Predictions of a model fitted to DFT for known or invented materials (not simulated directly)

| Formula | Symmetry | Theory | Volume-normalized absorption cross section of a small nanosphere in water (700–1350 nm) [μm²/μm³] |
|---|---|---|---|
| CaNiGe | Pnma, no. 62 | ML-r2SCAN | 7.7 |
| Sc4SSe2 | C2/c | ML-r2SCAN | 7.2 |
| La₂Ru₄IrB₄ | Fmmm, no. 69 | ML-r2SCAN | 6.8 |
| La₄RhIn₃ | P4/mmm, no. 123 | ML-r2SCAN | 5.3 |
| Rh4Cr2Ag | R-3m | ML-r2SCAN | 2.5 |
| YCa₃Sc | Pm3̄m, no. 221 | ML-r2SCAN | 6.8 |
| YNi₂As₂ | P4/nmm, no. 129 | ML-r2SCAN | 6.6 |
| NaTaMn₅V₄Ga₄ | Pm, no. 6 | ML-r2SCAN | 4.5 |
| SrSbN | P2₁/m, no. 11 | ML-r2SCAN | 5.1 |
| Hf₄GaN₂ | Cmcm, no. 63 | ML-r2SCAN | 5.7 |
| Ti2InGe | P4/mmm | ML-r2SCAN | 5.6 |
| Co₃Ru₄ | I4/mmm, no. 139 | ML-r2SCAN | 2.1 |
| Ba₂Pd₄Y₃Sn | P4̄m2, no. 115 | ML-r2SCAN | 7.1 |
| Mg₄Si₄Pd₂Rh₅ | Cmmm, no. 65 | ML-r2SCAN | 5.7 |
| Mg₃GaNi₃Sn₈ | Pbcn, no. 60 | ML-r2SCAN | 3.1 |
| HfSiNiZn | F-43m | ML-r2SCAN | 5.0 |
| GaSb₁₆Pd₇ | C2/m, no. 12 | ML-r2SCAN | 3.5 |
| La₂PtAl₆Si₄ | R3̄m, no. 166 | ML-r2SCAN | 5.4 |
| HoMn₂ | I4₁/amd, no. 141 | ML-r2SCAN | 5.3 |
| Ba₂AlZn | Amm2, no. 38 | ML-r2SCAN | 7.5 |
| Nb₄ZnC₂S | P6̄m2, no. 187 | ML-r2SCAN | 4.8 |
| Hf₃TiP₂ | Pmn2₁, no. 31 | ML-r2SCAN | 4.8 |
| LaCaAu5Si2 | P4/mmm | ML-r2SCAN | 6.3 |
| Tm₂NiPtRh₂ | Pmma, no. 51 | ML-r2SCAN | 4.5 |